Read every value below as a machine-learned estimate of what the stated method would give, not as a calculation or measurement. Some random noise has been added.

The entry for Zn on a host lattice site at an interface site in the Hf2Au/SiGe (110) stack (remark: an idealized interface) records the estimated r²SCAN minimum segregation energy (interface minus semiconductor interior, at the most favourable site) as about -1.7 eV.
The estimated r²SCAN segregation energy (minimum dopant energy over interface sites minus its energy within the semiconductor) for the Ti3Pt5 (relaxed from COD 1522192)/Si (111) heterointerface hosting a single Ta interstitial (remark: an idealized interface) is -2.39 eV.
With the estimated HSE06 functional, the binding energy (positive if they attract) (between neutral defects) for the Cl-Se pair (Cl$_{i}$–Se$_{Si}$) in silicon works out to 1.05 eV.
At the estimated HSE06 level, the binding energy (positive if they attract) (between neutral defects) for the F-Pd pair (F_O–Pd_Zn) in wurtzite OZn (P6_3mc) is 1.8 eV.
Estimated r²SCAN predicts the segregation energy (minimum dopant energy over interface sites minus its energy within the semiconductor) for a single Ni interstitial placed at the ErBi-on-Si (111) interface (remark: an idealized interface) to be -1.91 eV.
As for Hf-terminated SrHfO3 (101) (orthorhombic perovskite type) covered first with S at 0.85 monolayer coverage and then with TiAl (101) (remark: not checked against measurements), the interfacial work of separation (both surfaces relaxed, impurity retained by the one that binds it more strongly) with estimated r²SCAN comes out at 0.35 J/m2.
The entry for the barium–indium complex ($\mathrm{Ba_{Si}}$–$\mathrm{In_{Si}}$) in zinc-blende SiGe (F$\bar{4}$3m, cubic, long-range-ordered alloy) records the estimated HSE06 binding energy of the complex for neutral pair from neutral constituents (isolated defects minus complex) as 0.18 eV.
Method: estimated r²SCAN; property: impurity-modified work of separation; structure: RuAl (110)/LaScO3 (001) (orthorhombic perovskite type) with 5.4e14 atoms/cm² of H between film and substrate (remark: not checked against measurements); value: 1.14 J/m2.
For the complex formed by interstitial boron and substitutional antimony on the carbon site in 3C-SiC, the estimated HSE06 E_bind (> 0 is attractive) for neutral defects is -0.2 eV.
Turning to interstitial O next to interstitial Pd in zinc-blende SiGe (F-43m, an ordered alloy), the estimated HSE06 complex binding energy for neutral pair from neutral constituents (positive if bound) amounts to about 0.7 eV.
